Surrogate-model predictions

According to estimated r²SCAN+rVV10, a P6/mmm YCu₅(11-21)/P6₃mc BeO(11-20) junction (remark: this method failed a lab check: work of separation) has a work of separation per unit area of 1 J m-2.

At the estimated r²SCAN+rVV10 level, a Pm-3m YPt₃(110)/R-3m SrCN₂(01-12) junction (remark: this method failed a lab check: work of separation) shows a work of separation per unit area of 1.52 J m-2.

At the estimated r²SCAN+rVV10 level, a C2/c Bi₂Se₃O₁₀(100)/P6₃mc MgTe(11-20) junction shows a work of separation per unit area of 0.53 J m-2.

According to estimated r²SCAN+rVV10, a P4₂/mnm CrO₂(110)/Pbcn Mo₂C(010) junction has a work of separation per unit area of 2.98 J m-2.

According to estimated r²SCAN+rVV10, a Pm-3m RuAl(110)/Pbcn Mo₂C(101) junction has a work of separation per unit area of 4.32 J m-2.

According to estimated r²SCAN+rVV10, Pm-3m YMg(100) on F-43m YNiSb(110) (remark: this method failed a lab check: work of separation) has a work of separation per unit area of 2.22 J m-2.

At the estimated r²SCAN+rVV10 level, a Fm-3m Ir(100)/P4₁32 Mo₃Al₂C(100) junction shows a work of separation per unit area of 5.28 J m-2.

At the estimated r²SCAN+rVV10 level, a P6₃/mmc Cr₂AlC(10-10)/I4/mcm CoSn₂(100) junction shows a work of separation per unit area of 1.75 J m-2.

At the estimated r²SCAN+rVV10 level, R-3m MgB9N(0001) on P63/mmc AgCoO2(0001) shows a work of separation per unit area of 2.35 J m-2.

According to estimated r²SCAN+rVV10, an I4/mmm TiAl₃(112)/Fm-3m Ir₂P(110) junction has a work of separation per unit area of 4.01 J m-2.

According to estimated r²SCAN+rVV10, I4/mmm HfH2(101) on Pm-3m TiIr3(100) has a work of separation per unit area of 4.48 J m-2.

At the estimated r²SCAN+rVV10 level, a R-3m Sb(0001)/Pm-3m PrMg(110) junction shows a work of separation per unit area of 1.24 J m-2.

According to estimated r²SCAN+rVV10, a Fd-3m Ge(100)/P6₃/mmc BN(0001) junction has a work of separation per unit area of 0.29 J m-2.

At the estimated r²SCAN+rVV10 level, a C2/m TaTe₂(20-1)/P3₂21 SiO₂(10-10) junction (remark: this method failed a lab check: work of separation) shows a work of separation per unit area of 0.47 J m-2.

At the estimated r²SCAN+rVV10 level, a R-3c NdAlO₃(0001)/P6₃mc GaN(10-10) junction shows a work of separation per unit area of 1.77 J m-2.

According to estimated r²SCAN+rVV10, a Fm-3m Al(111)/R-3m TlBiS₂(0001) junction (remark: this method failed a lab check: work of separation) has a work of separation per unit area of 0.36 J m-2.

At the estimated r²SCAN+rVV10 level, P63mc AlN(11-20) on Ibam SiS2(100) shows a work of separation per unit area of 0.43 J m-2.

At the estimated r²SCAN+rVV10 level, a Pbcn W₂C(010)/P6₃/mmc Be(0001) junction shows a work of separation per unit area of 4.52 J m-2.

At the estimated r²SCAN+rVV10 level, Pnma LaYO3(100) on R-3m KErS2(10-14) shows a work of separation per unit area of 0.94 J m-2.

At the estimated r²SCAN+rVV10 level, Cmce CoGe2(110) on R-3m PdCoO2(01-12) shows a work of separation per unit area of 2.43 J m-2.

At the estimated r²SCAN+rVV10 level, R-3m Y2C(0001) on Fm-3m Rh(111) shows a work of separation per unit area of 4.2 J m-2.

According to estimated r²SCAN+rVV10, a Pm-3n V₃Sb(111)/Fd-3m Fe₃O₄(111) junction has a work of separation per unit area of 3.34 J m-2.

At the estimated r²SCAN+rVV10 level, a P-6m2 ZrTe(10-10)/P4/mmm TiAlN₂(001) [rock salt (100)] junction shows a work of separation per unit area of 1.09 J m-2.

According to estimated r²SCAN+rVV10, a Pm-3m TiRe(110)/I-42d AgInSe₂(110) junction (remark: this method failed a lab check: work of separation) has a work of separation per unit area of 2.43 J m-2.

According to estimated r²SCAN+rVV10, an I4/mcm CuAl₂(110)/P6₃/mmc Lu(0001) junction has a work of separation per unit area of 2.94 J m-2.

According to estimated r²SCAN+rVV10, a P6₃mc Ru₇B₃(10-10)/Fm-3m LaTe(100) junction has a work of separation per unit area of 2.75 J m-2.

At the estimated r²SCAN+rVV10 level, P-3m1 HfTe2(0001) on Fm-3m NdS(100) shows a work of separation per unit area of 0.71 J m-2.

At the estimated r²SCAN+rVV10 level, P63/mmc Ti2GaC(0001) on Pm-3m PdCu3(111) shows a work of separation per unit area of 4.46 J m-2.

At the estimated r²SCAN+rVV10 level, Ca(111) on YTaO4(010) (M′-fergusonite structure) (remark: this method failed a lab check: a work of adhesion's change between two substrates) shows an interface separation energy of 1.16 J m-2.

At the estimated r²SCAN+rVV10 level, a P-3m1 Ta₂C(01-11)/P2₁2₁2₁ BaGeO₃(001) junction (remark: this method failed a lab check: work of separation) shows a work of separation per unit area of 1.26 J m-2.

At the estimated r²SCAN+rVV10 level, a P6₃/mmc NiSb(0001)/Im-3m W(111) junction shows a work of separation per unit area of 4.26 J m-2.

According to estimated r²SCAN+rVV10, a P6/mmm NbAu₂(10-11)/Fm-3m Cu(111) junction has a work of separation per unit area of 3.16 J m-2.